Throughout this document, values are a machine-learned model's estimates of what the named functional would produce, not calculations or measurements. Some random noise has been added.

The work of adhesion (energy per area to part the interface into relaxed surfaces, leaving the impurity where the energy is lower) obtained with ML-predicted r²SCAN for a layer of RuAl(110) on a substrate of MoC(10-10) (tungsten carbide structure) with 8.2 atoms of F per square nanometre sandwiched between them (remark: not checked against measurements) is about 0.5 J/m^2.
At the ML-predicted HSE level, the vacancy-dopant cluster binding energy (amount by which the neutral cluster lies below all its isolated neutral parts) for the dopant-decorated vacancy Ga2NV in diamond cubic Si is about 5.3 eV.
For the segregation energy per atom (most stable interface position minus a position inside the semiconductor) for interstitial Co at the boundary between SiGe(110) and a film of Lu (hcp) (remark: an idealized interface), the ML-predicted r²SCAN value is -1.9 eV.
Within ML-predicted HSE, the binding energy (positive if bound) for neutral defects for interstitial Hf complexed with Fe incorporated on the Hf sublattice in HfO2 (Pca21) comes to about 9.7 eV.
The entry for a Nb$_{\mathrm{i}}$-Ru$_{\mathrm{i}}$ pair in diamond (C) records the ML-predicted HSE binding energy E$_b$ for neutral defects (isolated defects minus complex) as about 4.7 eV.
System: Mg substituting for Si at an interface site in the LaNi3/Si(111) stack (remark: an idealized interface); functional: ML-predicted r²SCAN; segregation energy (final minus initial energy as the dopant leaves the semiconductor interior for the best interface site): about -3.5 eV.
In the case of the Cr-W pair (Cr_Ge–W_Ge) in α-Ge, the binding energy for neutral pair from neutral constituents (> 0 is attractive) from ML-predicted HSE is 1.8 eV.
[ML-predicted HSE] The binding energy (positive if they attract) (between neutral defects) for interstitial Sc next to interstitial Ta in diamond cubic Si (Fd-3m) is about 1.5 eV.
As for the interface between Na(110) and TiO2-ended SrTiO3(001) (cubic perovskite structure) containing an amount of Si equivalent to 1.78 ML (remark: this method failed a lab check: a work of adhesion's change between two substrates), the relaxed separation work with ML-predicted r2SCAN+rVV10 comes out at about 0.9 J/m^2.
Going by ML-predicted HSE, the Eb for neutral defects (positive if bound) for Ta_Ge-Zn_Ge in zinc-blende SiGe (F-43m, an ordered alloy) should be 0.99 eV.
Note on diamond cubic Si (Fd-3m) containing one Na atom in an interstitial position attached to the vacancy-centred N4V cluster (remark: all defects neutral): incremental interstitial binding energy with ML-predicted HSE is about 3.62 eV.
We consider the vacancy-dopant cluster MgV in Si with a single Al interstitial attached (remark: all defects neutral), for which the ML-predicted HSE interstitial-to-cluster binding energy is 3.72 eV.
Next is a zinc interstitial neighboring boron in an interstitial position in zinc-blende ZnS, where ML-predicted HSE puts the E_bind (neutral defects, positive = bound) at 1.48 eV.
The entry for the Cl_i defect at the plane of contact between Hf5Si3 and Si(111) (remark: an idealized interface) records the ML-predicted r²SCAN segregation energy (best interface site versus semiconductor bulk, negative values favour pile-up) as -2.63 eV.
The ML-predicted HSE number for the binding energy (positive if they attract) (between neutral defects) of Cu_i-Pd_i in baddeleyite (zirconium dioxide) is 0.40 eV.
The ML-predicted HSE value of the pairing energy for neutral defects (> 0 is attractive) for a Cd-on-Si substitution complexed with a Hf-on-Ge substitution (Cd_Si–Hf_Ge) in zincblende Si0.5Ge0.5 (ordered alloy structure) is 0.65 eV.
Estimated relaxed work of separation (cost per unit area of detaching the film, with the impurity on the more favourable face) for the Nb(110)/Si-ended La2SiO5(010) (X1 oxyorthosilicate structure) interface with 1 ML of P (remark: this method failed a lab check: a work of adhesion's change between two substrates) (ML-predicted r2SCAN+rVV10): 0.69 J/m^2.
